Task: estimate the ML-HSE06 result for BeZn2Si3As6 (C2).
Answer: high-frequency dielectric constant 10.1

Task: estimate the ML-r2SCAN result for trigonal IrCu₄AcI₂O₄ (P3̄m1).
Answer: high-frequency dielectric constant ε∞ (r2SCAN) 6.37

Task: estimate the ML-r2SCAN result for orthorhombic WCr₅Sc₄O₂₄ (Cmm2).
Answer: high-frequency dielectric constant 3.62

Task: estimate the ML-HSE06 result for tetragonal HgK₃H₅ (I4/mcm).
Answer: high-frequency dielectric constant 2.94

Q: What does ML-r2SCAN give for monoclinic Dy₂Ac₄O₉ (C2/m)?
A: The high-frequency dielectric constant is 4.01.

Q: What does ML-r2SCAN give for monoclinic ordered Rb₀.₂₅Cs₀.₇₅Cu₃Se₂ (Pm)?
A: The high-frequency dielectric constant ε∞ (r2SCAN) is 6.71.

Q: What does ML-r2SCAN give for triclinic K₃TcO₂C₄N₄ (P1̄)?
A: The high-frequency dielectric constant is 2.55.

Q: What does ML-r2SCAN and HSE06 give for Zn2In3TiS8 (R-3m)?
A: The high-frequency dielectric constant is 6.31.

Q: What does ML-HSE06 give for Zn3InGaSe6 (R3)?
A: The high-frequency dielectric constant is 6.24.

Q: What does ML-r2SCAN give for rhombohedral yttrium scandate (R3̄)?
A: The high-frequency dielectric constant is 4.09.

Task: estimate the ML-r2SCAN result for Y6ZrSc2O14 (Cc).
Answer: high-frequency dielectric constant ε∞ (r2SCAN) 4.08

Task: estimate the ML-r2SCAN result for rhombohedral GaAgGeSe₄ (R3c).
Answer: high-frequency dielectric constant 6.65

Task: estimate the ML-r2SCAN and r2SCAN+rVV10 result for cubic In₂CoTe₂Se₂ (F4̄3m).
Answer: high-frequency dielectric constant 10.2

Task: estimate the ML-HSE06 result for Mn2Sn4Si5O18 (Cccm).
Answer: high-frequency dielectric constant 3.25

Q: What does ML-HSE06 give for TiMo3Se4S4 (P3m1)?
A: The high-frequency dielectric constant is 13.4.

Task: estimate the ML-HSE06 result for tetragonal Zn₅OS₄ (I4̄m2).
Answer: high-frequency dielectric constant 4.99

Q: What does ML-r2SCAN and r2SCAN+rVV10 give for tetragonal UBaKS₄ (I4mm)?
A: The high-frequency dielectric constant is 5.48.

Task: estimate the ML-HSE06 result for BaYCuTe2Se (Cmcm).
Answer: high-frequency dielectric constant 7.35

Task: estimate the ML-r2SCAN result for rhombohedral Hg₈MnMg₇Te₈Se₈ (R3m).
Answer: high-frequency dielectric constant 7.99

Task: estimate the ML-HSE06 result for orthorhombic BeCdS₂ (Pna2₁).
Answer: high-frequency dielectric constant 5.13

Q: What does ML-r2SCAN give for tetragonal La₂CaO₄ (I4̄2d)?
A: The high-frequency dielectric constant is 4.42.

Task: estimate the ML-r2SCAN and HSE06 result for monoclinic CuTm₂B₄O₁₀ (P2₁/c).
Answer: high-frequency dielectric constant 3.44

Q: What does ML-r2SCAN give for orthorhombic Na₃InN₆O₁₈ (Pmn2₁)?
A: The high-frequency dielectric constant is 2.30.

Q: What does ML-HSE06 give for orthorhombic Ag₃TaHf₂Te₂Se₇ (Cmm2)?
A: The high-frequency dielectric constant is 7.15.